Calculated results with some random noise added

{"compound": "baddeleyite (zirconia)", "system": "zirconium–oxygen divacancy", "method": "approximate HSE", "remark": "the host may rearrange around v_O–v_Zr(0); the host may rearrange around v_Zr(0); v_Zr can rearrange into a lower defect", "pairing energy for neutral pair from neutral constituents (energy released on pairing) [eV]": 5.82}
{"compound": "orthorhombic HfO2 (hafnium oxide)", "space_group": "Pca21, orthorhombic", "system": "complex of Zr replacing Hf and La replacing Hf", "method": "approximate HSE", "pairing energy for neutral pair from neutral constituents (energy released on pairing) [eV]": 0.31}
{"compound": "diamond cubic silicon", "system": "Ge–vacancy pair", "method": "approximate HSE", "pairing energy for neutral pair from neutral constituents (energy released on pairing) [eV]": -0.34}
{"compound": "wurtzite gallium nitride", "system": "complex of Mn replacing Ga and Ca replacing Ga", "method": "approximate HSE", "pairing energy for Ca_Ga′ + Mn_Ga^× ⇌ (Ca_Ga-Mn_Ga)′ (energy released on pairing) [eV]": 0.46}
{"compound": "zinc-blende GaAs", "space_group": "F-43m", "system": "interstitial H next to interstitial H", "method": "approximate HSE", "pairing energy for Fermi energy at the valence band edge (energy released on pairing) [eV]": 0.06}
{"compound": "monoclinic ordered Hf0.5Zr0.5O2", "space_group": "Pc, monoclinic", "system": "complex of La replacing Zr and F replacing O, an ordered alloy", "method": "approximate HSE", "pairing energy for F_O^• + La_Zr^× ⇌ (F_O-La_Zr)^• (energy released on pairing) [eV]": 0.59}
{"compound": "zincite (zinc oxide)", "system": "complex of a Zn vacancy and Cu replacing Zn", "method": "approximate HSE", "pairing energy for Cu_Zn^× + V_Zn′ ⇌ (Cu_Zn-V_Zn)′ (energy released on pairing) [eV]": 0.15}